## Pnnm Pd2B(110) on Amm2 BaTiO3(100)
ML-r²SCAN+rVV10 with HSE06 band edges results
remark: this method failed a lab check
Schottky barrier Φ$_n$: 0.44 eV

## BiOsO4 [Pmm2]
ML-r2SCAN results
modulus of rigidity: 65 GPa